Approximate values: calculated results with some random noise added.

Our approximate r2SCAN+rVV10 estimate of the unrelaxed W_sep for a Ti3C2Cl2 contact to single-layer PdSe2 is about 0.52 J/m².
For amorphous ZrO2 with a crystalline Rh3Ti overlayer, with 4.5 O/nm² at the interface (remark: a learned potential made the glass), we find the approximate r²SCAN rigid work of separation to be about 3.21 J/m².
The approximate r²SCAN number for the rigid work of separation of amorphous Al2O3 with a crystalline HfTaN2 overlayer, with 4.5 O/nm² at the interface (remark: a learned potential made the glass) is about 5.12 J/m².
The short answer is that the approximate r²SCAN rigid work of separation for largely disordered ScTc on amorphous ZrO2 with 7 O/nm² between them (remark: a learned potential made the glass) is about 4.03 J/m².
The rigid work of separation for amorphous SiO2 with a GaIn overlayer (remark: a learned potential made the glass), according to approximate r²SCAN, is about 0.1 J/m².
Approximate r2SCAN+rVV10 predicts the unrelaxed W_sep for monolayer PdSe2 on IrTe2 to be about 0.36 J/m².
With the approximate r2SCAN+rVV10 functional, the unrelaxed W_sep for a TaN(100) contact to single-layer MoSSe (Se side down) works out to about 1.47 J/m².
